According to ML-r2SCAN+rVV10, C8H8Cl2O4S2 in C2/c has a hole effective mass of 5.0 m_e.
According to ML-r2SCAN+rVV10, SbClF8 in C2/c has a predicted bandgap energy of 3.70 eV.